crystal & space group & system & theory & remark & result \\
\hline
As$_2$O$_5$ & P2$_1$/m, No. 11 & - & ML-r2SCAN and r2SCAN+rVV10 & - & total (electronic + ionic) dielectric constant 9.8 \\
CaNdCuS$_3$(101) surface & Pnma, No. 62 & from the bulk band edges & ML-r2SCAN meta-GGA & 4f levels left out & E$_{vac}$ − E$_{VBM}$ 5.75 eV \\
single-layer germanium monosulfide supported on AuIn$_2$(111) & - & - & ML-r2SCAN+rVV10 & - & unrelaxed W$_{sep}$ 0.59 J m-2 \\
MgReS3 & Cc & - & ML-r2SCAN meta-GGA & - & predicted bandgap 1.15 eV \\